Approximate values from a learned model for real and hypothetical materials (not simulated directly)

When a largely disordered Sc₃V electrode on Al₂O₃, interfacial oxygen 2 nm⁻² is calculated with ML-r2SCAN (remark: a learned potential made the glass), the unrelaxed W_sep is 4.26 J/m2.